Calculated results with some random noise added

At the approximate HSE06 level, Zn in place of one In atom next to a vacant P site in zinc-blende InP shows a ε(+2/0) referenced to the valence band edge of 0.82 eV.

According to approximate HSE06, a V_O vacancy paired with a V_Zr vacancy in m-ZrO2 has a transition level above valence band (-2/-3) of 5.76 eV.

At the approximate HSE06 level, a N atom occupying an O site in HfZrO4 [Pc] (an ordered alloy) shows a +2/+1 thermodynamic level (from VBM) of 1.47 eV.

According to approximate HSE06, N on the O sublattice adjacent to the C-on-O substitution in alpha-Al2O3 (remark: the host may rearrange around C_O–N_O(+3)) has a (+3/+2) level measured from the valence band maximum of 1.99 eV.